Surrogate-model predictions

{"compound": "Be(0001) on Nb2O5(100) (B-type pentoxide structure)", "method": "ML-r2SCAN+rVV10", "remark": "this method failed a lab check: a work of adhesion's change between two substrates", "separation work [J m⁻²]": 1.2}
{"compound": "film of Mg(0001) on SrMoO4(001)", "method": "ML-r2SCAN+rVV10", "remark": "this method failed a lab check: a work of adhesion's change between two substrates", "separation work [J m⁻²]": 0.5}